Throughout this document, values are a machine-learned model's estimates of what the named functional would produce, not calculations or measurements. Some random noise has been added.

For a complex of Ni occupying one Ge site and an interstitial Sc atom at nearest-neighbour separation in SiGe, the complex binding energy (sum of the two neutral formation energies minus that of the neutral pair) expected from ML-estimated HSE06 is 2.48 eV.
Question: For Si (Fd-3m) containing a single Ag interstitial attached to a cluster of three Sn substituted next to a vacancy, what is the attachment energy (one extra neutral interstitial joining a neutral cluster, positive if bound) in ML-estimated HSE06? Answer: 2.7 eV.
In the case of a single Cu interstitial trapped by a vacancy whose nearest neighbours include one Ga in Si, the capture energy (drop in energy on adding one neutral interstitial to the neutral cluster) from ML-estimated HSE06 is about 3.5 eV.
The total binding energy (neutral cluster relative to all its separate neutral parts, positive if bound) that ML-estimated HSE06 assigns to the vacancy-dopant cluster In2V in Si (Fd-3m) is 3.77 eV.
In the ML-estimated HSE06 description of the Nb-on-Ge substitution immediately neighbouring Au occupying one Si site in SiGe, the binding energy (cost of moving the two defects far apart, all species neutral) is about 1.4 eV.
Question: For the nearest-neighbour configuration of the Zn interstitial and an extra Hf atom between lattice sites in Ge (Fd-3m), what is the association energy (energy released on pairing, with all species neutral) in ML-estimated HSE06? Answer: 1.0 eV.
Property: pair binding strength (energy by which the neutral pair lies below its separate neutral constituents); system: the first-neighbour pair formed by one N atom in place of a host Si atom and Ni substituting for Si in silicon; ML-estimated HSE06 value: 2.4 eV.
Within ML-estimated HSE06, the binding energy (energy released when two neutral defects form a neutral pair) for Zn at an interstitial site adjacent to an extra Fe atom between lattice sites in SiGe (F-43m) comes to about 0.8 eV.
Turning to one Cd atom in place of a host Ge atom with interstitial Co as its nearest neighbour in Ge (Fd-3m), the ML-estimated HSE06 binding energy (neutral pair relative to its separate neutral parts, positive if bound) amounts to 1.2 eV.
ML-estimated HSE06 | the nearest-neighbour configuration of a single Mn atom replacing Si and Hf substituting for Ge in SiGe, ordered as zinc blende (the real alloy is random) | pair binding energy (neutral charge states, negative if unbound) | 1.8 eV
The trap binding energy (last interstitial only, all species neutral, positive if trapped) that ML-estimated HSE06 assigns to a single B interstitial held at a complex of one vacancy and one Ga on adjoining lattice sites in Ge is 5.8 eV.
Modelling an extra Ta atom between lattice sites added to the vacancy-dopant cluster C4V in germanium (remark: all defects neutral) with ML-estimated HSE06, one finds that the incremental interstitial binding energy is 5.9 eV.
Checked the ML-estimated HSE06 cumulative binding energy for a cluster of one As and three P substituted next to a vacancy in silicon (remark: all defects neutral) and got 6.7 eV.
Turning to SiGe, ordered as zinc blende (the real alloy is random) containing Nb occupying one Ge site and Be at a site normally held by Si as nearest neighbours, the ML-estimated HSE06 neutral complex binding energy amounts to about 1.7 eV.
Next is the S_Si substitutional defect adjacent to a single Nb interstitial in SiGe, where ML-estimated HSE06 puts the neutral-state binding energy at 1.6 eV.
